Provenance: each value below was estimated by a machine-learned model emulating the named method, and none was calculated or measured. Some random noise has been added.

Here the interfacial segregation energy (energy at the preferred interface site, taking the semiconductor interior as zero) for As on the Ge sublattice at the interface between Ag and Ge(001) (remark: an idealized interface) is given by surrogate r2SCAN as -0.80 eV.
The surrogate HSE06 number for the total binding energy of a single BSb3V defect in Ge (remark: all defects neutral) is 4.57 eV.
Next is an extra Pt atom between lattice sites added to the Be4V cluster in Ge, where surrogate HSE06 puts the trapping energy (energy released when the neutral cluster binds one more neutral interstitial) at 3.2 eV.
The short answer is that the surrogate HSE06 pair binding strength (energy by which the neutral pair lies below its separate neutral constituents) for BeO containing La on the Be sublattice and Si substituting for O as nearest neighbours is about 4.5 eV.
Within surrogate HSE06, the neutral complex binding energy for orthorhombic Si2N2O with a single Co interstitial sitting right next to Te occupying one O site comes to about 0.4 eV.
For the nearest-neighbour configuration of a single Zn adatom and the Al adatom in monolayer MoSe2, the pair dissociation energy (energy needed to split the neutral pair into isolated neutral defects) at the surrogate HSE06 level of theory is about 2.2 eV.
Next is a single Nb atom replacing Si directly beside Sn on the Si sublattice in SiGe, ordered as zinc blende (the real alloy is random), where surrogate HSE06 puts the neutral-state binding energy at 0.5 eV.
If you need the minimum segregation energy (interface minus semiconductor interior, at the most favourable site) for an interface between amorphous ScTaO4 and Si(001) containing one Mn atom in an interstitial position (remark: an idealized interface; a learned potential made the glass), surrogate r2SCAN gives about 0.56 eV.
